Values estimated by a neural network for materials that may not exist (not calculations).

[ML-r2SCAN] H6NO3P [P1, triclinic], at T = 300 K: lattice thermal conductivity κl in the absence of isotopic disorder = 2.2 W/mK
[ML-r2SCAN+rVV10] BiS11SbTe13Y14 [R-3, rhombohedral], at T = 300 K: lattice thermal conductivity κl in the absence of isotopic disorder = 1.3 W/mK
[ML-r2SCAN+rVV10] Zn3TeS2 [Fdd2]: directionally averaged lattice thermal conductivity κl at 300 K for a monoisotopic composition (Peierls–Boltzmann equation, r2SCAN) = 11 W/mK
[ML-r2SCAN] AsPSiZn [P21, monoclinic], temperature: 300: directionally averaged lattice thermal conductivity κl at 300 K for a monoisotopic composition (Peierls–Boltzmann equation, r2SCAN) = 22 W/mK
[ML-r2SCAN] K5As3H6C2O14 [P21/c, monoclinic]: directionally averaged lattice thermal conductivity κl at 300 K for a monoisotopic composition (Peierls–Boltzmann equation, r2SCAN) = 0.7 W/mK
[ML-r2SCAN] Nb7O40RhTa7Tc [Cmmm, orthorhombic]: directionally averaged lattice thermal conductivity κl at 300 K for a monoisotopic composition (Peierls–Boltzmann equation, r2SCAN) = 5 W/mK
[ML-r2SCAN+D4] Dy3InS6 [Pnnm, orthorhombic], temperature: 300: directionally averaged lattice thermal conductivity κl at 300 K for a monoisotopic composition (Peierls–Boltzmann equation, r2SCAN) = 1.7 W/mK
[ML-r2SCAN+rVV10] AgIn2PTe2 [I-4m2, tetragonal]: directionally averaged lattice thermal conductivity κl at 300 K for a monoisotopic composition (Peierls–Boltzmann equation, r2SCAN) = 1.8 W/mK